Tl3YP2O6 (P-3m1) by ML-r²SCAN -> r2SCAN gap without the coupling 3.19 eV
BaCaTiZrO6 (F-43m) by ML-r²SCAN -> r2SCAN gap without the coupling 2.78 eV
zinc silver indium sulfide Zn2AgInS4 (I-42m) by ML-r²SCAN -> r2SCAN gap without the coupling 1.53 eV
BaKBO3 (C2/m) by ML-r²SCAN -> r2SCAN gap without the coupling 4.06 eV
Rb2Hg2Te2Se (C2/m) by ML-r²SCAN -> r2SCAN gap without the coupling 0.68 eV
cesium thallium fluoride Cs5TlF6 (C2/m) by ML-r²SCAN -> r2SCAN gap without the coupling 5.20 eV
YbIn2Se4 (Cccm) by ML-r²SCAN -> r2SCAN gap without the coupling 0.12 eV
rubidium nickel fluoride Rb2NiF4 (P-421m) by ML-r²SCAN -> r2SCAN gap without the coupling 3.89 eV
rubidium thallium indium chloride RbTl8In2Cl12 (C2/m) by ML-r²SCAN -> r2SCAN gap without the coupling 0.73 eV
AgBiZnF6 (P-31c) by ML-r²SCAN -> r2SCAN gap without the coupling 3.25 eV
C19H17Cl2PPd (P-1) by ML-r²SCAN -> r2SCAN gap without the coupling 2.57 eV
lithium palladium bromide LiPdBr3 (P-1) by ML-r²SCAN -> r2SCAN gap without the coupling 1.33 eV
RbYCdCl6 (P-1) by ML-r²SCAN -> r2SCAN gap without the coupling 4.95 eV
CsV3O8 (P21/m) by ML-r²SCAN -> r2SCAN gap without the coupling 2.24 eV
CdHCl3 (P21/m) by ML-r²SCAN -> r2SCAN gap without the coupling 4.32 eV
C13H9ClOS (P21) by ML-r²SCAN -> r2SCAN gap without the coupling 2.63 eV
ordered CuIn0.5Ga0.5S2 (C2/c) by ML-r²SCAN -> r2SCAN gap without the coupling 0.67 eV
C6H4P10S2Zn (C2/c) by ML-r²SCAN -> r2SCAN gap without the coupling 2.19 eV
rubidium indium iodide RbIn4I5 (I4/m) by ML-r²SCAN -> r2SCAN gap without the coupling 1.84 eV
BiTiCaSe2F5 (P63/m) by ML-r²SCAN -> r2SCAN gap without the coupling 1.65 eV
cesium chromium telluride Cs3CrTe8 (I-42m) by ML-r²SCAN -> r2SCAN gap without the coupling 0.84 eV
Sr2YTaN4 (Pmmn) by ML-r²SCAN -> r2SCAN gap without the coupling 1.72 eV
TiSn2Hg3TeMo2O18 (P1) by ML-r²SCAN -> r2SCAN gap without the coupling 2.21 eV
C14H12Hf2O (P-1) by ML-r²SCAN -> r2SCAN gap without the coupling 2.92 eV